monoclinic Be1 Cs1 F4 Rb1 [P21/m] by ML-DFT-r2SCAN (remark: without LO-TO splitting) => highest zone-center phonon 796 cm⁻¹
rhombohedral Ag1 S2 Te6 Tl4 [R-3m] by ML-DFT-r2SCAN (remark: without LO-TO splitting) => highest zone-center phonon 253 cm⁻¹
monoclinic Ca1 O3 Si1 [P21/c] by ML-r²SCAN+U (remark: without LO-TO splitting) => highest zone-center phonon 1082 cm⁻¹
Al6In2Sb6TeO24 [R-3] by ML-r²SCAN+rVV10 (remark: without LO-TO splitting) => highest zone-center phonon 867 cm⁻¹
monoclinic As6 Cd3 Mg1 Sr2 Zn3 [C2] by ML-DFT-r2SCAN (remark: without LO-TO splitting) => highest zone-center phonon 257 cm⁻¹
monoclinic Bi1 Sb7 Te12 [C2/m] by ML-DFT-r2SCAN (remark: without LO-TO splitting) => highest zone-center phonon 168 cm⁻¹
tetragonal ordered Bi2Te0.25SeS1.75 [I41/a] by ML-r²SCANh (remark: without LO-TO splitting) => highest zone-center phonon 266 cm⁻¹
tetragonal Co1 Ga1 Hg2 Se4 [I-4] by ML-DFT-r2SCAN (remark: without LO-TO splitting) => highest zone-center phonon 246 cm⁻¹
ScFe4Al8 [I4/mmm] by ML-DFT-r2SCAN (remark: without LO-TO splitting) => highest zone-center phonon 407 cm⁻¹
orthorhombic B1 La2 N3 [Pmmn] by ML-DFT-r2SCAN (remark: without LO-TO splitting) => highest zone-center phonon 1282 cm⁻¹
cubic Ir1 O6 Sc1 Sr2 [Fm-3m] by ML-DFT-r2SCAN (remark: without LO-TO splitting) => highest zone-center phonon 820 cm⁻¹
orthorhombic Mg1 O6 V2 [Amm2] by ML-DFT-r2SCAN (remark: without LO-TO splitting) => highest zone-center phonon 1054 cm⁻¹
monoclinic F5 Mn1 Zn1 [C2/c] by ML-r²SCAN+U (remark: without LO-TO splitting) => highest zone-center phonon 636 cm⁻¹
CoGe2S4 [C2] by ML-DFT-r2SCAN (remark: without LO-TO splitting) => highest zone-center phonon 387 cm⁻¹
WC-type VC by ML-DFT-r2SCAN (remark: without LO-TO splitting) => highest zone-center phonon 676 cm⁻¹
PbMoO4 [P-3m1] by ML-DFT-r2SCAN (remark: without LO-TO splitting) => highest zone-center phonon 926 cm⁻¹
tetragonal Ag2 B1 O4 Sc1 [I-4] by ML-DFT-r2SCAN (remark: without LO-TO splitting) => highest zone-center phonon 878 cm⁻¹
monoclinic Be7 O8 Zn1 [C2] by ML-r²SCAN+U (remark: without LO-TO splitting) => highest zone-center phonon 890 cm⁻¹
NaLiTi2O5 [P21] by ML-DFT-r2SCAN (remark: without LO-TO splitting) => highest zone-center phonon 842 cm⁻¹
monoclinic Ag2 O4 Ra3 [Pm] by ML-r²SCAN+rVV10 (remark: without LO-TO splitting) => highest zone-center phonon 513 cm⁻¹
Ga2P3N7 [P21212] by ML-DFT-r2SCAN (remark: without LO-TO splitting) => highest zone-center phonon 1230 cm⁻¹
tetragonal As1 Cu1 Hf1 Sb1 [P4/nmm] by ML-DFT-r2SCAN (remark: without LO-TO splitting) => highest zone-center phonon 212 cm⁻¹
orthorhombic Ag2 Be2 S5 Sn1 [Pna21] by ML-r²SCAN+rVV10 (remark: without LO-TO splitting) => highest zone-center phonon 599 cm⁻¹
monoclinic F1 Ho1 O3 Se1 [P21/c] by ML-DFT-r2SCAN (remark: without LO-TO splitting) => highest zone-center phonon 837 cm⁻¹